Output of a DFT surrogate (not simulated directly):

ML-HSE06 + spin-orbit coupling run on interface of germanium with MgSe1−xTex (x = 0.0625), pseudomorphic on Si0.90625Ge0.09375(001) finished: estimated first layer's gap = 0.60 eV
ML-HSE06 + spin-orbit coupling run on interface of AlxGa1−xAs (x = 0.3125) with AlxGa1−xAs (x = 0.25), pseudomorphic on GaAs(001) finished: estimated first layer's gap = 1.72 eV
ML-HSE06 + spin-orbit coupling run on In0.375Ga0.625As/InAs0.1875P0.8125 on In0.25Al0.75As(001) finished: estimated first layer's gap = 0.76 eV
ML-HSE06 + spin-orbit coupling run on interface of InxGa1−xP (x = 0.125) with GaAs1−xPx (x = 0.1875), pseudomorphic on AlAs(110) finished: estimated first layer's gap = 1.73 eV
ML-HSE06 + spin-orbit coupling run on interface of AlxGa1−xP (x = 0.1875) with InxAl1−xP (x = 0.0625), pseudomorphic on GaP(001) finished: estimated first layer's gap = 2.24 eV
ML-HSE06 + spin-orbit coupling run on Zn0.5625Cd0.4375Se/Zn0.5625Cd0.3125Mg0.125Se on Zn0.25Cd0.75Se(001) finished: estimated first layer's gap = 1.66 eV
ML-HSE06 + spin-orbit coupling run on interface of Al0.625Ga0.375As0.8125P0.1875 with In0.625Al0.3125Ga0.0625P, pseudomorphic on GaAs(001) finished: estimated first layer's gap = 1.93 eV
ML-HSE06 + spin-orbit coupling run on interface of GaAs1−xSbx (x = 0.0625) with germanium, pseudomorphic on InP(001) finished: estimated first layer's gap = 0.60 eV
ML-HSE06 + spin-orbit coupling run on In0.25Al0.75As0.875Sb0.125/In0.375Al0.625P on InP(001) finished: estimated first layer's gap = 1.67 eV
ML-HSE06 + spin-orbit coupling run on interface of Si1−xGex (x = 0.875) with Si1−xGex (x = 0.65625), pseudomorphic on Ge(110) finished: estimated first layer's gap = 0.80 eV
ML-HSE06 + spin-orbit coupling run on Al0.5625Ga0.4375P/Al0.25Ga0.75As0.1875P0.8125 on GaP(001) finished: estimated first layer's gap = 2.20 eV
ML-HSE06 + spin-orbit coupling run on interface of AlAs1−xSbx (x = 0.375) with Al0.5Ga0.5As0.4375Sb0.5625, pseudomorphic on InP(001) finished: estimated first layer's gap = 1.52 eV
ML-HSE06 + spin-orbit coupling run on interface of GaAs1−xSbx (x = 0.9375) with In0.5625Al0.125Ga0.3125P, pseudomorphic on In0.125Ga0.875As(001) finished: estimated first layer's gap = 0.537 eV
ML-HSE06 + spin-orbit coupling run on interface of InxGa1−xAs (x = 0.5) with InAs1−xPx (x = 0.3125), pseudomorphic on InP(001) finished: estimated first layer's gap = 0.65 eV
ML-HSE06 + spin-orbit coupling run on interface of AlAs1−xSbx (x = 0.9375) with InxGa1−xSb (x = 0.1875), pseudomorphic on In0.5625Al0.4375Sb(001) finished: estimated first layer's gap = 1.13 eV
ML-HSE06 + spin-orbit coupling run on interface of GaAs1−xSbx (x = 0.75) with In0.9375Ga0.0625As0.25P0.75, pseudomorphic on GaSb(001) finished: estimated first layer's gap = 0.353 eV
ML-HSE06 + spin-orbit coupling run on In0.1875Al0.8125Sb/In0.4375Al0.5625As0.25Sb0.75 on Al0.8125Ga0.1875Sb(001) finished: estimated first layer's gap = 1.40 eV
ML-HSE06 + spin-orbit coupling run on interface of GaAs1−xSbx (x = 0.5) with In0.1875Al0.8125As0.25Sb0.75, pseudomorphic on GaSb(001) finished: estimated first layer's gap = 0.305 eV
ML-HSE06 + spin-orbit coupling run on InSb/In0.4375Al0.125Ga0.4375As on InP(001) finished: estimated first layer's gap = 0.105 eV
ML-HSE06 + spin-orbit coupling run on interface of MgS1−xSex (x = 0.1875) with InxGa1−xAs (x = 0.125), pseudomorphic on GaAs(110) finished: estimated first layer's gap = 4.23 eV
ML-HSE06 + spin-orbit coupling run on interface of Si1−xGex (x = 0.75) with In0.5Ga0.5As0.25P0.75, pseudomorphic on GaAs(001) finished: estimated first layer's gap = 0.88 eV
ML-HSE06 + spin-orbit coupling run on interface of Si1−xGex (x = 0.15625) with aluminum arsenide, pseudomorphic on Si0.78125Ge0.21875(001) finished: estimated first layer's gap = 1.06 eV
ML-HSE06 + spin-orbit coupling run on interface of ZnSe1−xTex (x = 0.4375) with InxGa1−xSb (x = 0.3125), pseudomorphic on ZnSe0.75Te0.25(110) finished: estimated first layer's gap = 1.99 eV
ML-HSE06 + spin-orbit coupling run on interface of GaAs1−xPx (x = 0.6875) with Si1−xGex (x = 0.625), pseudomorphic on GaAs(001) finished: estimated first layer's gap = 1.63 eV